At the ML-r²SCAN level, cubic MnFe3SnRu9 in P-43m, #215 shows a CIELAB lightness L* of 86.3. According to ML-r²SCAN, orthorhombic Sc2Cu5Zn in Pbam, #55 has a CIELAB lightness L* of 76.2. At the ML-r²SCAN level, orthorhombic La2Cu2Sn3 in Cmcm, #63 shows a CIELAB lightness L* of 77.4. At the ML-r2SCAN+rVV10 level, Sr8Ta4SbAsS2 in P-4m2 shows a CIELAB lightness L* of 66.3. At the ML-r²SCAN level, orthorhombic SrSbRh2Ga2 in Cmce, #64 shows a CIELAB lightness L* of 74.2. According to ML-r²SCAN, V2Nb2Ru in I4/mmm has a CIELAB lightness L* of 83.0. According to ML-r²SCAN, trigonal TmTh2Ru6 in P31m, #157 has a CIELAB lightness L* of 83.6. At the ML-r²SCAN level, tetragonal Mn3Ni5 in I4/mmm, #139 shows a CIELAB lightness L* of 81.2. At the ML-r²SCAN level, tetragonal Pa4NiAg3 in P4/mmm, #123 shows a CIELAB lightness L* of 80.3. According to ML-r²SCAN, orthorhombic MnIrAl4 in Pmmm, #47 has a CIELAB lightness L* of 74.2. At the ML-r²SCAN level, tetragonal Zr2WIn in P4/mmm, #123 shows a CIELAB lightness L* of 76.7. At the ML-r²SCAN level, tetragonal Ba2Mg7Ga in P-4m2, #115 shows a CIELAB lightness L* of 83.8. According to ML-r²SCAN, rhombohedral La3Rh7Pd2 in R-3m, #166 has a CIELAB lightness L* of 82.1. According to ML-r²SCAN, orthorhombic Mn2CoGe in Pmmm, #47 has a CIELAB lightness L* of 75.8. At the ML-r2SCAN+rVV10 level, orthorhombic Ta4BiTe2S in Pmmm, #47 shows a CIELAB lightness L* of 73.9. At the ML-r²SCAN level, rhombohedral UP3Sb4 in R3, #146 shows a CIELAB lightness L* of 77.7. At the ML-r²SCAN level, tetragonal YSc6U2Te10Pt5 in I-4m2, #119 shows a CIELAB lightness L* of 69.3. According to ML-r²SCAN, In8Ni2Ga in C2/m has a CIELAB lightness L* of 88.7. At the ML-r2SCAN+rVV10 level, cubic Pr3AlN in Pm-3m, #221 shows a CIELAB lightness L* of 80.4. At the ML-r²SCAN level, cubic Th4As3 in I-43d, #220 shows a CIELAB lightness L* of 75.4. According to ML-r²SCAN, cubic RhCuGaZn in F-43m, #216 has a CIELAB lightness L* of 73.9. According to ML-r²SCAN, hexagonal NdZn4Ag3Au2 in P6_3mc, #186 has a CIELAB lightness L* of 85.6. According to ML-r²SCAN, ZrMgAs in Pnma has a CIELAB lightness L* of 73.0. According to ML-r²SCAN, tetragonal Y3ScCr4Ga6Ge2 in P-4m2, #115 has a CIELAB lightness L* of 76.7. According to ML-r²SCAN, orthorhombic Cu5Al2 in Cccm, #66 has a CIELAB lightness L* of 83.3. At the ML-r²SCAN level, cubic Rb4NaCd3F12 in Im-3m, #229 shows a CIELAB lightness L* of 29.6. According to ML-r²SCAN, tetragonal Ba2Cu3GaAl4 in P-4m2, #115 has a CIELAB lightness L* of 80.9. At the ML-r²SCAN level, orthorhombic Pd5NbB2 in Immm, #71 shows a CIELAB lightness L* of 79.8. At the ML-r²SCAN level, trigonal BaMgIn2Ga2 in P-3m1, #164 shows a CIELAB lightness L* of 84.4. At the ML-r²SCAN level, tetragonal Ba2SbIr3Ga4 in P-4m2, #115 shows a CIELAB lightness L* of 79.5. At the ML-r²SCAN level, Sn3Cu2Au9 in P4/mmm shows a CIELAB lightness L* of 87.0. According to ML-r²SCAN, orthorhombic LaPtPdGa5 in Imm2, #44 has a CIELAB lightness L* of 81.9.